Estimated by a model fitted to DFT

Crystal, Method, Work of separation [J/m²]
orthorhombic Nb5B6(010)/hexagonal Ta2AlC(0001) stack, ML-estimated r2SCAN+rVV10, 5.15